# Approximate values from a learned model for known or invented materials (not calculations)

We ran ML-DFT (r2SCAN) on IrAlAgBi (F-43m) and found that its solar absorptance of an opaque sample is 41.7 %.